Output of a DFT surrogate

ML-r2SCAN gives Al3 Sc2 Sn3 [Pmmm] a ν of 0.354. ML-r²SCAN shifted to the HSE06 gap gives Ba5(AsO4)3Br [P63/m] a real part of the refractive index for E ∥ c at 589 nm of 1.78. ML-r2SCAN predicts that BaAgLaF6 [P-31c] has a B/G of 4.10. ML-r2SCAN gives Al1 Pb3 Ti5 [P6_3/mcm] a compressional wave velocity of 4.79 km s⁻¹.